Machine-learning estimates, not calculations

{"compound": "hafnon, HfSiO4", "system": "substitutional S on the O sublattice next to interstitial Hf", "method": "surrogate HSE06", "remark": "shallow levels aren't counted", "transition level above valence band (-2/-3) [eV]": 7}
{"compound": "beta-Si3N4", "system": "oxygen in place of one nitrogen atom next to tantalum substituting for silicon", "method": "ML-estimated HSE06", "binding energy when E_F lies at the conduction band's bottom [eV]": 0.84}
{"compound": "HfO2", "space_group": "Pca21", "system": "interstitial nickel beside lanthanum at a hafnium site", "method": "surrogate HSE06", "remark": "shallow levels aren't counted", "0/-1 thermodynamic level (from VBM) [eV]": 3.39}
{"compound": "beta-Ga2O3", "space_group": "C2/m", "system": "missing Ga atom beside Li on the Ga site", "method": "surrogate HSE06", "binding energy for all-neutral constituents [eV]": 1.56}
{"compound": "diamond-cubic Ge", "space_group": "Fd-3m", "system": "Ni on Ge's site next to Ru on Ge's site", "method": "ML-estimated HSE06", "complex binding energy with E_F at the conduction band's bottom [eV]": 0.78}
{"compound": "3C-SiC", "system": "Pt_C-W_Si complex", "method": "ML-predicted HSE06", "fixed-charge binding energy for Pt_C(+1) + W_Si(+1) → Pt_C–W_Si(+2) [eV]": 1.35}
{"compound": "ZnTe", "space_group": "F-43m", "system": "F-on-Te substitution next to La on the Zn sublattice", "method": "ML-predicted HSE06", "remark": "shallow levels aren't counted", "ε(0/-1) above the valence band maximum [eV]": 2.22}
{"compound": "diamond cubic Si", "space_group": "Fd-3m", "system": "Al_Si-Ga_Si pair", "method": "estimated HSE06", "remark": "shallow levels aren't counted", "ε(0/-1) referenced to the valence band edge [eV]": 0.41}